Estimated by a model fitted to DFT

YNiSb(110) [F-43m] on a KH(110) [Fm-3m] substrate by ML-r2SCAN+rVV10 → W_sep 0.8 J m-2
MgPd(100) [Pm-3m] on a Rh(111) [Fm-3m] substrate by ML-r2SCAN+rVV10 → W_sep 3.5 J m-2
Mo3Ga(110) [Pm-3n] on a Nb5Ge3(110) [I4/mcm] substrate by ML-r2SCAN+rVV10 → W_sep 5.1 J m-2
Ti5Si3(10-10) [P6_3/mcm] on a Pb(111) [Fm-3m] substrate by ML-r2SCAN+rVV10 → W_sep 2.3 J m-2
Pd(111) on YAlO3(001) by ML-r2SCAN+rVV10 (remark: this method failed a lab check: a work of adhesion's change between two substrates) → W_sep 1.5 J m-2
Fd-3m TiW(100) [bcc (100)] on Pnma BaH2(011) by ML-r2SCAN+rVV10 (remark: this method failed a lab check: work of separation) → W_sep 1.6 J m-2
TbZn(100) [Pm-3m] on a NaYS2(0001) [R-3m] substrate by ML-r2SCAN+rVV10 (remark: this method failed a lab check: work of separation) → W_sep 0.9 J m-2
Mo2C(010) [Pbcn] on a VIr3(111) [Pm-3m] substrate by ML-r2SCAN+rVV10 → W_sep 5.2 J m-2
P63/m Nb3Te4(10-10) on F-43m ZnS(110) by ML-r2SCAN+rVV10 (remark: this method failed a lab check: work of separation) → W_sep 1 J m-2
Bi2O3(010) [P2_1/c] on a CdP2(100) [Pna2_1] substrate by ML-r2SCAN+rVV10 → W_sep 0.6 J m-2
TcP3(100) [Pnma] on a SrO(100) [Fm-3m] substrate by ML-r2SCAN+rVV10 → W_sep 0.6 J m-2
Ta(111) [Im-3m] on a K2O(111) [Fm-3m] substrate by ML-r2SCAN+rVV10 (remark: this method failed a lab check: work of separation) → W_sep 2.4 J m-2
P-3m1 ZrSe2(0001) on I-42m Cu2ZnGeSe4(101) by ML-r2SCAN+rVV10 → W_sep 0.2 J m-2
ZrW2(111) [Fd-3m] on a Ca3PN(110) [Pm-3m] substrate by ML-r2SCAN+rVV10 (remark: this method failed a lab check: work of separation) → W_sep 2.2 J m-2
I-4 Ti3Ge(110) on P2/c InTaO4(010) by ML-r2SCAN+rVV10 (remark: this method failed a lab check: work of separation) → W_sep 2.9 J m-2
Ba2Nb5O9(001) [P4/mmm] on a SiC(110) [F-43m] substrate by ML-r2SCAN+rVV10 (remark: this method failed a lab check: work of separation) → W_sep 2 J m-2
Ta(100) [Im-3m] on a PtO2(100) [Pnnm] substrate by ML-r2SCAN+rVV10 (remark: this method failed a lab check: work of separation) → W_sep 5.3 J m-2
I4/mcm Ta2B(101) on P63mc AlN(10-10) by ML-r2SCAN+rVV10 (remark: this method failed a lab check: work of separation) → W_sep 2.7 J m-2
P42/mnm MoO2(101) on P63/mmc TiSe(10-10) by ML-r2SCAN+rVV10 → W_sep 1.1 J m-2
Pd4Se(001) [P-42_1c] on a Ru4Si3(001) [Pnma] substrate by ML-r2SCAN+rVV10 → W_sep 3.9 J m-2
NbP(103) [I4_1md] on a MgBr2(0001) [P-3m1] substrate by ML-r2SCAN+rVV10 (remark: this method failed a lab check: work of separation) → W_sep 0.2 J m-2
NbRh3(111) [Pm-3m] on an In6WO12(0001) [R-3] substrate by ML-r2SCAN+rVV10 (remark: this method failed a lab check: work of separation) → W_sep 1.9 J m-2
Cs(100) [Im-3m] on a ZrB2(10-11) [P6/mmm] substrate by ML-r2SCAN+rVV10 → W_sep 0.8 J m-2
Fm-3m Th(110) on P-3m1 Ge2Sb2Te5(0001) by ML-r2SCAN+rVV10 (remark: this method failed a lab check: work of separation) → W_sep 2.7 J m-2
LuPd(100) [Pm-3m] on a SmRh(111) [Pm-3m] substrate by ML-r2SCAN+rVV10 → W_sep 3.4 J m-2
NiSi2(111) [Fm-3m] on a Mo2GaC(0001) [P6_3/mmc] substrate by ML-r2SCAN+rVV10 → W_sep 4.2 J m-2
Cmcm TiSi2(010) on P63/mmc Re(0001) by ML-r2SCAN+rVV10 → W_sep 5 J m-2
P63/mmc Dy(10-10) on I4/mcm RbN3(112) by ML-r2SCAN+rVV10 (remark: this method failed a lab check: work of separation) → W_sep 1.3 J m-2
Pd3Sn(111) [Pm-3m] on a SrTl(110) [Pm-3m] substrate by ML-r2SCAN+rVV10 → W_sep 2.1 J m-2
Bi(0001) [R-3m] on a FeAs2(010) [Pnnm] substrate by ML-r2SCAN+rVV10 (remark: this method failed a lab check: work of separation) → W_sep 0.5 J m-2
MoO2(001) [P4_2/mnm] on a BaTe(100) [Fm-3m] substrate by ML-r2SCAN+rVV10 (remark: this method failed a lab check: work of separation) → W_sep 1.3 J m-2
VNi3(112) [I4/mmm] on a NiSi(011) [Pnma] substrate by ML-r2SCAN+rVV10 → W_sep 4 J m-2